At the ML-r²SCAN level, LaAgOTe(100) surface (space group P4/nmm) shows a surface energy γ of 0.69 J/m².
At the ML-r²SCAN level, the Ba3Bi/amorphous ZrO2 interface (remark: a learned potential made the glass) shows a rigid work of separation of 2.71 J/m².
According to ML-HSE06 + SOC, In0.125Ga0.875As/Al0.3125Ga0.6875As on Zn0.8125Cd0.1875S(110) (remark: this method failed a lab check) has a CBO (Al0.3125Ga0.6875As relative to In0.125Ga0.875As) of 0.19 eV.
At the ML-r²SCAN level, the (100) face of cesium gold bismuth phosphide (Cs4Au2BiP) (space group Amm2) (from the bulk band edges) shows an ionisation energy of 1.72 eV.
According to ML-r²SCAN, the crystalline MoRu/amorphous SiO2 interface (remark: a learned potential made the glass) has a rigid work of separation of 1.53 J/m².
According to ML-r2SCAN with HSE06 band edges, a ZrAl3/F-terminated diamond (001) Schottky contact (remark: this method failed a lab check) has an electron Schottky barrier of 0.85 eV.
According to ML-r2SCAN+rVV10 with HSE06 band edges, the cubic Lu2Ti2O7 (100)/hexagonal CuScO2 (11-20) heterojunction has a VBO (Lu2Ti2O7 relative to CuScO2) of -1.95 eV.
According to ML-r²SCAN, the Mg-Au-Al compound Mg2Au3Al2 (space group C2/m) has a plasma energy ħω_p of 6.30 eV.
At the ML-HSE06 + SOC level, a Ga0.875In0.125As/AlSb heterostructure (substrate: InP(001)) (remark: this method failed a lab check) shows a CBO (AlSb relative to In0.125Ga0.875As) of 0.73 eV.
According to ML-r²SCAN, CdAl12Sn5O24 (space group Pm) has a static relative permittivity of 9.3.
At the ML-r²SCAN level, a neutral N vacancy in Mg8PtTi31N40 (space group P4/m) (N-rich) shows a ΔEf of 0.15 eV.
At the ML-r²SCAN level, CsLa4Zn2NiO12(100) surface (space group P21/c) shows a r²SCAN ΔE_ads(S) of -0.45 eV.
At the ML-r2SCAN+rVV10 level, tetragonal CaO2 (001) on top of tetragonal TiAlN2 (001) [rock salt (100)] (remark: this method failed a lab check) shows a work of separation of 4.79 J/m².
According to ML-r2SCAN+rVV10 with HSE06 band edges, the orthorhombic TlF (100)/CsCl-type TlCl (110) heterojunction, fit 2 has a VBO (TlF relative to TlCl) of -0.40 eV.
At the ML-HSE level, a Ge atom occupying a P lattice site in zinc phosphide (ZnP2) (space group P43212) (remark: further charges may be stable) shows a (−1/0) CTL above the VBM of 0.86 eV.
At the ML-r²SCAN level, Mo3FeMnN (space group P213) shows a formation enthalpy of -0.16 eV/atom.
According to ML-r2SCAN+rVV10, scandium copper antimonide (Sc6CuSb2) (space group Cm) has a plasma energy ħω_p of 1.61 eV.
According to ML-r2SCAN+rVV10, monolayer ZrNCl on TaN(110) has an unrelaxed W_sep of 1.57 J/m².
According to ML-HSE, the (011) face of lithium bismuth chloride (LiBi2Cl7) (space group P-1) (from the bulk band edges) has an ionisation energy of 8.26 eV.
According to ML-r2SCAN+rVV10, the CuF(OH) homobilayer (remark: this method failed a lab check) has a work of separation of 0.862 J/m².
At the ML-r2SCAN+rVV10 with HSE06 band edges level, Nb (110)/LaPO4 (010) (monazite structure) shows an electron Schottky barrier of 2.78 eV.
According to ML-r2SCAN+rVV10 with HSE06 band edges, the orthorhombic ScGe2 (010)/β-Mg2V2O7 (001) interface (remark: this method failed a lab check) has an electron Schottky barrier of 0.37 eV.
According to ML-r²SCAN, molybdenum dissolved at low concentration in Mn (space group I-43m) has a solution energy E_sol (elemental solute reference) of -0.02 eV.
According to ML-r2SCAN with HSE06 band edges, a Cl atom occupying an O lattice site in lanthanum aluminum oxide (LaAlO3) (space group R-3c) (under the most favorable growth conditions for the defect) (remark: further charges may be stable) has a formation energy with the Fermi level at midgap of 2.60 eV.